# Output of a DFT surrogate for known or invented materials (not simulated directly)

| compound | space group | case | functional | remark | result |
|---|---|---|---|---|---|
| C9H15N3O6Cr | Pmm2 | - | ML-r2SCAN+rVV10 | - | hole effective mass 7.9 m_0 |
| Hg4BeSe5 | I-4 | Se-on-Hg antisite defect (Se_{Hg}) | ML-r2SCAN with HSE06 band edges | further charges may be stable | (+/0) donor level above the valence band 0.24 eV |
| MgC(AlO3)2 | R-3 | - | ML-r2SCANh | without LO-TO splitting | highest optical phonon frequency at Γ 1210 cm^-1 |
| RuCo | Pmma | (100) surface plane | ML-RPBE | - | N adsorption energy (RPBE) -0.68 eV |